Surrogate-model predictions

[surrogate DFT-HSE06] 4H-SiC, Si_C–Co_Si center: association energy for EF = Ev + Eg/2 (isolated defects minus complex) = 0.9 eV
[ML-predicted DFT-HSE06] monoclinic HfO2 (P2_1/c, monoclinic), Re_Hf–N_O center: association energy for neutral pair from neutral constituents (isolated defects minus complex) = 2.88 eV